Values estimated by a neural network for materials that may not exist (not simulated directly):

With ML-HSE06 hybrid DFT, we obtain for triclinic Na₃LuRh₂O₆ in P-1, #2 an estimated band-gap energy of 3.3 eV.

With ML-HSE06 hybrid DFT, we obtain for tetragonal Mg₂SiSe₄ in I-4, #82 an estimated band-gap energy of 3.3 eV.